According to ML-HSE06 on a learned potential's paths, V_Pb migration in Mo1 O24 Pb8 Zr7 [Pm-3m] (ion charge: 3, path: the easiest) has a migration energy of 2.9 eV.

At the ML-r2SCAN+rVV10 level, La0.59Al0.23Zr0.18Ox glass (remark: a learned potential made the glass) shows a volumetric mass density of 5.6 g/cm^3.

At the ML-r²SCAN level, Ba7 Ca5 Pd3 Ta24 [P2/m] shows a bulk modulus B of 40 GPa.

According to ML-r2SCAN+rVV10, the Ag1 Cr2 Cu1 Zn2(112) surface [I-42d] has a specific surface energy of 1.6 J/m^2.

According to ML-r2SCAN+rVV10 with HSE06 band edges, the SnSe(010) [Cmcm]/orthorhombic Rb2Se3(010) heterojunction, fit 2 has a barrier height for holes going from SnSe to Rb2Se3 of 0.7 eV.

At the ML-r2SCAN with HSE06 band edges level, the Pt3Zn/GaAs(100) interface (remark: this method failed a lab check) shows an n-type SBH of 0.7 eV.

At the ML-r²SCAN level, Cs1 P3 Zn4 [R-3m] shows an estimated bandgap energy of 0.5 eV.

According to ML-r2SCAN+rVV10, CoAl(110) on a Re-terminated ReB2(0001) (rhenium diboride type) substrate (remark: this method failed a lab check) has a work of interfacial separation per unit area of 4.8 J/m^2.

At the ML-r²SCAN level, Ag8 Br5 Cl5 Li2 [Cm] shows an effective mass (holes) of 1.8 m_0.

At the ML-r2SCAN+rVV10 level, a bilayer of GeSb2Te4 (remark: this method failed a lab check) shows a separation work of 0.33 J/m^2.

According to ML-r²SCAN, Ag1 Li7 Te8 Th2 [C2/m] has an effective mass of electrons of 0.8 m_0.

According to ML-r²SCAN, Rh in Ru at 700 K has a grain boundary segregation free energy of -0.2 eV.

At the ML-RPBE level, the Fe1 Hf1 Rh2(111) surface [P4/mmm] shows an E_ads(N) from RPBE of -0.5 eV.

According to an ML model of the study of a defect (r2SCAN, against HSE06's band edges), the point defect Li_Cd in Ag2 Cd1 S2 Se2 Si1 [C2] (remark: further charges may be stable) has a mid-gap defect formation energy in the most favourable chemical-potential limit of 0.0 eV.

According to ML-r²SCAN, the Ga2 Mg1(11-20) surface [P6_222] has a work function φ of 4.0 eV.

At the ML-HSE06 with spin–orbit coupling level, the junction between HgCdS (18.75% Hg) and CdMgS (37.5% Cd), (001) orientation, at the in-plane lattice constant of InP (remark: this method failed a lab check) shows a barrier height for electrons going from Hg0.1875Cd0.8125S to Cd0.375Mg0.625S of 1.0 eV.

At the ML-r2SCAN+rVV10 with HSE06 band edges level, orthorhombic GeS(100) contacted by cubic ScAl3(100) (remark: this method failed a lab check) shows an n-type SBH of 0.7 eV.

According to ML-r2SCAN+rVV10, the Al1 Ca3 Sb3(001) surface [Cmce] has an E_vac − E_VBM of 4.0 eV.

According to ML-r²SCAN, the Mg3 Mo1 N3(130) surface [Cmcm] has a specific surface energy of 1.1 J/m^2.

At the ML-r2SCAN+rVV10 with HSE06 band edges level, 1L ZrS2 contacted by Bi(0001) (remark: this method failed a lab check) shows an n-type SBH of 0.3 eV.

At the ML-r2SCAN+rVV10 level, Al0.56Ti0.44Ox glass (remark: a learned potential made the glass) shows a Young's modulus of 144 GPa.

According to ML-r2SCAN+U, a pair of Ba_Pt and Pt_Ba antisite defects in Ba1 F6 Pt1 [R-3] (charge: 0) has a formation energy of a close antisite pair of 6.1 eV.

According to ML-r²SCAN, K dissolved in Ni at 650 K has a grain boundary segregation free energy of -2.0 eV.

At the ML-r²SCAN level, the MgCu2/InGaAs2(001) interface shows an interfacial energy γ of 0.4 J/m^2.